Rough figures, taken from calculations and perturbed at random

* ordered Hf₀.₅Zr₀.₅O₂ in Pc, C substituting for O paired with La substituting for Hf, long-range-ordered alloy: approximate HSE06 (remark: the host may rearrange around C_O–La_Hf(+5); C_O–La_Hf(+5) may not be converged; the host may rearrange around C_O(+6); C_O(+6) may not be converged) E_bind ((C_O–La_Hf)[5+] formed from C_O[6+] + La_Hf[-], positive if bound) 1.84 eV
* HfO2 in Pca21, F on O's site next to Si on Hf's site: approximate HSE06 E_bind ((F_O–Si_Hf)[+] formed from F_O[+] + Si_Hf[0], positive if bound) 0.42 eV
* wurtzite ZnO in P63mc, Cu on Zn's site next to a vacancy of O: approximate HSE06 E_bind ((Cu_Zn–V_O)[+] formed from Cu_Zn[0] + V_O[+], positive if bound) 0.98 eV
* ZB InP, N substituting for P paired with Sn substituting for In: approximate HSE06 E_bind (neutral defects, positive if bound) -0.43 eV
* cubic Sc₂O₃ in Ia3̄, F substituting for O paired with a Sc-site vacancy: approximate HSE06 (remark: the host may rearrange around F_O–v_Sc(+1)) E_bind ((F_O–V_Sc)[+] formed from F_O[+] + V_Sc[0], positive if bound) 0.91 eV
* alpha-quartz SiO₂, B substituting for Si paired with P substituting for Si: approximate HSE06 E_bind (neutral defects, positive if bound) 5.46 eV
* β-SiC, Al substituting for Si paired with B substituting for C: approximate HSE06 (remark: Al_Si(0) may not be converged) E_bind ((Al_Si–B_C)[0] formed from Al_Si[0] + B_C[0], positive if bound) 1.04 eV
* theta-Al₂O₃ in C2/m, Hf substituting for Al paired with Si substituting for Al: approximate HSE06 E_bind ((Hf_Al–Si_Al)[0] formed from Hf_Al[-] + Si_Al[+], positive if bound) 1.44 eV